These calculated values have been blurred a little, so none is exact

- baddeleyite-type hafnium oxide, Ta(Hf)–Mg(Hf) center: approximate HSE06 triple acceptor level (-3/-2) above E_v 5.66 eV
- GaAs (space group F-43m), Cu migration by the interstitial mechanism, zinc-blende, charge +1: approximate r²SCAN 3D migration energy barrier E_m 0.21 eV
- monoclinic gallium oxide, V(O)–Al(Ga) center: approximate HSE06 pair binding energy (positive means attraction) for neutral defects -0.15 eV
- aluminum nitride, Ca(Al)–B(Al) center: approximate HSE06 pair binding energy (positive means attraction) for B(Al)^+1 + Ca(Al)^0 ⇌ (B(Al)–Ca(Al))^+1 0.94 eV
- HfZrO4 (space group Pc), W on Hf's site, an ordered alloy: approximate HSE06 acceptor ionization energy (-1/0) 5.07 eV
- rutile tin dioxide (space group No. 136), vacancy-mediated Si diffusion on the Sn sublattice, -4 charge state: approximate r²SCAN ΔE_m ([0 0 1] direction) 1.84 eV
- monoclinic zirconia (space group No. 14), interstitial La (La(i)) diffusion, +3 charge state: approximate r²SCAN ΔE_m ([1 -1 0] direction) 2.24 eV
- α-quartz silica (space group No. 154), S(O)–Ge(Si) center: approximate HSE06 (remark: Ge_Si–S_O(+3) may not be converged; the host may rearrange around Ge_Si–S_O(+3); S_O(+2) may not be converged; the host may rearrange around S_O(+2)) pair binding energy (positive means attraction) for E_F at the VBM 0.98 eV
- α-Al2O3 (space group R-3c), Ge on Al's site next to Mg on Al's site: approximate HSE06 donor level (0/+1) above E_v 1.16 eV
- IGZO (space group No. 10), W(In)–N(O) center, an ordered alloy: approximate HSE06 pair binding energy (positive means attraction) for N(O)^-1 + W(In)^+2 ⇌ (N(O)–W(In))^+1 0.87 eV
- zinc-blende InP (space group F-43m), N on P's site next to O on P's site: approximate HSE06 pair binding energy (positive means attraction) for N(P)^0 + O(P)^+1 ⇌ (N(P)–O(P))^+1 -0.15 eV
- 2H-MoS2 (space group P63/mmc), N on S's site next to P on S's site: approximate HSE06 pair binding energy (positive means attraction) for N(S)^0 + P(S)^-1 + h⁺ ⇌ (N(S)–P(S))^0 0.67 eV